Estimates from a network trained on simulations for known or invented materials (not first-principles results)

Q: What does ML-r2SCAN+rVV10 give for Ta14Sn3W7Se49 (space group #8)?
A: The rms Fermi velocity is 2.7 ×10⁵ m/s.

Q: What does ML-r2SCAN+U+rVV10 give for NaSe2O2Br6 (space group #12)?
A: The rms Fermi velocity is 2.2 ×10⁵ m/s.

Task: estimate the ML-r2SCAN+rVV10 result for Ba3SnBiPtRhAu (space group P4/mmm).
Answer: rms Fermi velocity 5.1 ×10⁵ m/s

Q: What does ML-r2SCAN+rVV10 give for NbGeSe (space group #166)?
A: The rms Fermi velocity is 3.8 ×10⁵ m/s.